A fitted model's guesses for known or invented materials (not simulated directly).

At the ML-r²SCAN level, tetragonal Bi2 Sc3 Te1 (I4/mmm) shows a zero-point energy of 23.8 meV atom⁻¹.

According to ML-r²SCAN, rhombohedral N3 W1 Y1 (R3c) has a zero-point energy of 69.2 meV atom⁻¹.

At the ML-r²SCAN level, monoclinic NaC2S3N2H3 (P2_1/m) shows a zero-point energy of 140 meV atom⁻¹.

At the ML-r²SCAN level, monoclinic B3 Be1 K1 O8 Sr2 (P2_1/c) shows a zero-point energy of 96 meV atom⁻¹.

At the ML-r2SCAN+rVV10 level, KGeAs (P4/nmm) shows a zero-point energy of 24.9 meV atom⁻¹.

According to ML-r²SCAN, orthorhombic S2 Ti3 (Aem2) has a zero-point energy of 48.7 meV atom⁻¹.

At the ML-r²SCAN level, monoclinic Ca12 Cs1 F28 Rb3 (Cm) shows a zero-point energy of 43.0 meV atom⁻¹.

According to ML-r2SCAN+rVV10, rhombohedral As1 Se7 Y5 Zn1 (R-3m) has a zero-point energy of 25.0 meV atom⁻¹.

According to ML-r²SCAN, orthorhombic Ag3 F13 O3 Pd4 W1 (Imm2) has a zero-point energy of 50.3 meV atom⁻¹.

According to ML-r2SCAN+U, trigonal F6 K1 Mo1 Pd1 (P312) has a zero-point energy of 44.5 meV atom⁻¹.

According to ML-r2SCAN+rVV10, orthorhombic B2 Ca1 H14 N2 (Pbcn) has a zero-point energy of 209 meV atom⁻¹.

At the ML-r²SCAN level, monoclinic As1 B5 N4 (P2_1/c) shows a zero-point energy of 137 meV atom⁻¹.

According to ML-r2SCAN+rVV10, orthorhombic Ga2 Na1 O2 S3 Y1 (P2_12_12) has a zero-point energy of 49.0 meV atom⁻¹.

According to ML-r²SCAN, rhombohedral Bi1 La1 O3 (R3c) has a zero-point energy of 45.5 meV atom⁻¹.

At the ML-r²SCAN level, monoclinic Ge1 O4 Te1 (P2_1/m) shows a zero-point energy of 70.5 meV atom⁻¹.

According to ML-r2SCAN+rVV10, orthorhombic As2 Mg1 Sr2 (Cmc2_1) has a zero-point energy of 27.4 meV atom⁻¹.

According to ML-r2SCAN+rVV10, triclinic Ar1 As2 In2 Se14 Si4 (P1) has a zero-point energy of 32.8 meV atom⁻¹.

According to ML-r2SCAN+rVV10, hexagonal Ag1 Ba1 P1 (P6_3/mmc) has a zero-point energy of 24.4 meV atom⁻¹.

According to ML-r²SCAN, orthorhombic ordered Sr1.5Ca0.5Ge (Ibam) has a zero-point energy of 20.8 meV atom⁻¹.

At the ML-r2SCAN+U level, orthorhombic Mn3 O10 Sr4 (Cmce) shows a zero-point energy of 62.8 meV atom⁻¹.

According to ML-r²SCAN, trigonal Ge8 Hf1 Si8 (P-3c1) has a zero-point energy of 45.6 meV atom⁻¹.

According to ML-r2SCAN+U, tetragonal Ba1 Ni1 O5 Sc1 Y1 (P4mm) has a zero-point energy of 56.2 meV atom⁻¹.

At the ML-r²SCAN level, cubic La1 Ni1 O1 (F-43m) shows a zero-point energy of 36.0 meV atom⁻¹.

At the ML-r²SCAN level, tetragonal Sb4 V1 (I4_1/amd) shows a zero-point energy of 24.0 meV atom⁻¹.